# Neural-network predictions for materials that may not exist

1. Hf2TlC (space group P63/mmc): ML-r2SCAN plasma energy in r2SCAN 4.19 eV
2. amorphous 82TeO₂-18ZnO (mol%): ML-r2SCAN (remark: a learned potential made the glass) static dielectric constant 20.5